Surrogate-model predictions

hafnon, HfSiO4, lanthanum in place of one hafnium atom beside germanium at a hafnium site / estimated HSE06 (remark: shallow levels aren't counted) / +1/0 level below the conduction band minimum: 7.03 eV
bulk 2H-WS2, Li on W's site next to Ti on W's site / ML-HSE06 (remark: shallow levels aren't counted) / ε(0/-1) measured down from the conduction band edge: 1.45 eV
InGaZnO4 (space group P2/m), complex of hafnium at a zinc site and oxygen replacing an indium atom, an ordered alloy / estimated HSE06 (remark: shallow levels aren't counted) / depth of the +3/+2 level below the CBM: 1.66 eV
α-quartz SiO2, As_O-Sc_Si complex / surrogate HSE06 (remark: shallow levels aren't counted) / E_C − ε(+2/+1): 6.04 eV
monoclinic Ga2O3, nearest-neighbour configuration of the Mn interstitial and Si at a site normally held by Ga / estimated HSE06 (remark: shallow levels aren't counted) / transition level below conduction band (+4/+3): 3.04 eV
anatase TiO2, 1NN complex of substitutional Fe on the Ti site with Na occupying one Ti site / surrogate HSE06 (remark: shallow levels aren't counted) / charge transition level (0/-1) below the conduction band minimum: 2.39 eV
zinc-blende GaAs (space group F-43m), As on Ga's site next to interstitial Fe / surrogate HSE06 (remark: shallow levels aren't counted) / E_C − ε(+2/+1): 0.89 eV
wurtzite AlN (space group P63mc), Cl on N's site next to Ge on Al's site / ML-HSE06 (remark: shallow levels aren't counted) / +3/+1 transition level relative to the CBM (downward): 2.69 eV
m-HfO2, single Cd atom replacing Hf immediately neighbouring Si substituting for Hf / ML-estimated HSE06 (remark: shallow levels aren't counted) / energy of the -3/-4 transition below the conduction band bottom: 0.22 eV
theta-Al2O3, carbon at an interstitial site complexed with vanadium at an interstitial site / ML-DFT-HSE06 (remark: shallow levels aren't counted) / transition level below conduction band (+2/+1): 3.78 eV
wurtzite ZnO, nearest-neighbor pair of a Zn vacancy and La on the Zn site / estimated HSE06 (remark: shallow levels aren't counted) / 0/-1 thermodynamic level below the CBM: 1.75 eV